Properties predicted by machine learning for known or invented materials (not first-principles results).

compound, method, remark, formation energy [eV/atom]
"amorphous Si-N (34 at.% N, balance Si, 2.617 g/cm3)", ML-r2SCAN+rVV10, a learned potential made the glass, -0.47
amorphous Zn0.84La0.16O1.08, ML-r2SCAN+rVV10, a learned potential made the glass, -1.94
amorphous Sn0.71Ta0.15W0.14O2.21, ML-r2SCAN+rVV10, a learned potential made the glass, -2.00
amorphous Hf0.72Y0.19Sr0.09O1.81, ML-r2SCAN+rVV10, a learned potential made the glass, -3.75
amorphous P0.46Zr0.39Hf0.13Si0.02O2.23, ML-r2SCAN+rVV10, a learned potential made the glass, -3.10
amorphous Sn41Zn40Ag19 oxide, ML-r2SCAN+rVV10, a learned potential made the glass, -1.54
amorphous Ti0.43Si0.37Ba0.2O1.8, ML-r2SCAN+rVV10, a learned potential made the glass, -3.23
amorphous Te0.39As0.36Si0.25, ML-r2SCAN+rVV10, a learned potential made the glass, 0.06
amorphous Co0.8B0.14Ti0.06, ML-r²SCAN, a learned potential made the glass, 0.01
amorphous Si63C37 at 2.389 g/cm³, ML-r2SCAN+rVV10, a learned potential made the glass, 0.30
amorphous C0.69Mo0.27H0.04 (2.493 g/cm3), ML-r2SCAN+rVV10, a learned potential made the glass, 0.44
amorphous Fe50Ta50 oxide, ML-r2SCAN+rVV10, a learned potential made the glass, -2.67